Estimates for ideal, clean interfaces

ML-estimated r2SCAN+rVV10 run on La(111) deposited on MoSi-terminated Mo₃Si(001) (remark: this method has passed no lab check, and failed one on pairs that react) finished: work of separation W_sep = 3 J/m^2
ML-estimated r2SCAN+rVV10 run on Sr₃SnO(100) [Pm3̄m]/Co(0001) [P6₃/mmc] interface finished: work of separation W_sep = 2 J/m^2
ML-estimated r2SCAN+rVV10 run on LiPd(0001) [P6̄m2]/CsN₃(110) [I4/mcm] interface (remark: this method failed a lab check: work of separation) finished: work of separation W_sep = 0.3 J/m^2
ML-estimated r2SCAN+rVV10 run on Na(111) [Im3̄m]/Cu₂O(111) [Pn3̄m] interface (remark: this method failed a lab check: work of separation) finished: work of separation W_sep = 1.2 J/m^2
ML-estimated r2SCAN+rVV10 run on P42/nmc Nb4O5(100) on F-43m AlP(110) (remark: this method failed a lab check: work of separation) finished: work of separation W_sep = 2.4 J/m^2
ML-estimated r2SCAN+rVV10 run on ZrRu(110) [Pm3̄m]/Ir(111) [Fm3̄m] interface finished: work of separation W_sep = 5.1 J/m^2
ML-estimated r2SCAN+rVV10 run on P6/mmm BaAg5(10-10) on Fm-3m LiCl(100) (remark: this method failed a lab check: work of separation) finished: work of separation W_sep = 0.4 J/m^2
ML-estimated r2SCAN+rVV10 run on Mo₃Ga(111) [Pm3̄n]/Rb₂TeCl₆(111) [Fm3̄m] interface (remark: this method failed a lab check: work of separation) finished: work of separation W_sep = 1.6 J/m^2
ML-estimated r2SCAN+rVV10 run on Zr(0001) [P6₃/mmc]/RbGeI₃(100) [Pm3̄m] interface (remark: this method failed a lab check: work of separation) finished: work of separation W_sep = 1.6 J/m^2
ML-estimated r2SCAN+rVV10 run on Tl(101̄0) [P6₃/mmc]/Na₃Sb(0001) [P6₃/mmc] interface (remark: this method failed a lab check: work of separation) finished: work of separation W_sep = 0.5 J/m^2
ML-estimated r2SCAN+rVV10 run on TaRu(101) [P4/mmm]/Ni₃P(110) [I4̄] interface finished: work of separation W_sep = 3.9 J/m^2
ML-estimated r2SCAN+rVV10 run on AlGaAs₂(001) [P4̄m2] [zincblende (100)]/LaOF(001) [P4/nmm] interface finished: work of separation W_sep = 0.9 J/m^2
ML-estimated r2SCAN+rVV10 run on NiGe(001) [Pnma]/LaNbO₄(010) [C2/c] interface (remark: this method failed a lab check: work of separation) finished: work of separation W_sep = 0.6 J/m^2
ML-estimated r2SCAN+rVV10 run on GaN(100) [F4̄3m]/MgV₂O₆(001) [C2/m] interface finished: work of separation W_sep = 2.6 J/m^2
ML-estimated r2SCAN+rVV10 run on Ti₅Al₂C₃(0001) [R3̄m]/Ta(111) [Im3̄m] interface finished: work of separation W_sep = 3.9 J/m^2
ML-estimated r2SCAN+rVV10 run on Ta(110) deposited on YVO₄(110) (remark: this method failed a lab check: a work of adhesion's change between two substrates) finished: work of separation W_sep = 2.1 J/m^2
ML-estimated r2SCAN+rVV10 run on LaH₂(110) [Fm3̄m]/TaO₂(100) [P4₂/mnm] interface finished: work of separation W_sep = 1.3 J/m^2
ML-estimated r2SCAN+rVV10 run on Fe(110) [Im3̄m]/Cu₃Sn(021) [Pmmn] interface finished: work of separation W_sep = 3.2 J/m^2
ML-estimated r2SCAN+rVV10 run on ZrIr₃(111) [Pm3̄m]/Ni₂Si(001) [Pnma] interface finished: work of separation W_sep = 4.6 J/m^2
ML-estimated r2SCAN+rVV10 run on I4/mmm Y2BiO2(103) on P63/mmc BaAgP(0001) (remark: this method failed a lab check: work of separation) finished: work of separation W_sep = 0.5 J/m^2
ML-estimated r2SCAN+rVV10 run on LaPd₃(111) [Pm3̄m]/V₃Sn(100) [Pm3̄n] interface finished: work of separation W_sep = 2.9 J/m^2
ML-estimated r2SCAN+rVV10 run on Cu(001) on Nb-ended NbB2(0001) (aluminium diboride structure) (remark: this method has passed no lab check, and failed one on pairs that react) finished: work of separation W_sep = 4.5 J/m^2
ML-estimated r2SCAN+rVV10 run on Cr₂AlC(101̄0) [P6₃/mmc]/VN(100) [Fm3̄m] interface finished: work of separation W_sep = 1.4 J/m^2
ML-estimated r2SCAN+rVV10 run on TiTc(110) [Pm3̄m]/AlInAs₂(100) [P4̄m2] [zincblende (110)] interface (remark: this method failed a lab check: work of separation) finished: work of separation W_sep = 2.6 J/m^2